ScBaMg₂Bi₄ [I4mm, no. 107]
functional: ML-r2SCAN+rVV10
energy of cohesion: 3.14 eV/atom

Ba2BiZnS5 [Cmc21]
functional: ML-r2SCAN+rVV10
energy of cohesion: 4.04 eV/atom

Zr₂Ni₂InBi [I4̄2d, no. 122]
functional: ML-r2SCAN+rVV10
energy of cohesion: 5.05 eV/atom

CaGe₂O₅ [P1̄, no. 2]
functional: ML-DFT-r2SCAN
energy of cohesion: 5.27 eV/atom